Estimates for ideal, clean interfaces

Crystal  Method  Remark  W_sep [J m⁻²]
cubic BaMoO3 (111) on hexagonal perovskite Ba5Ta4O15 (0001)  surrogate r2SCAN+rVV10  this method failed a lab check: work of separation  2.8
cubic SrMg (111) on tetragonal ThOTe (001)  surrogate r2SCAN+rVV10  this method failed a lab check: work of separation  0.8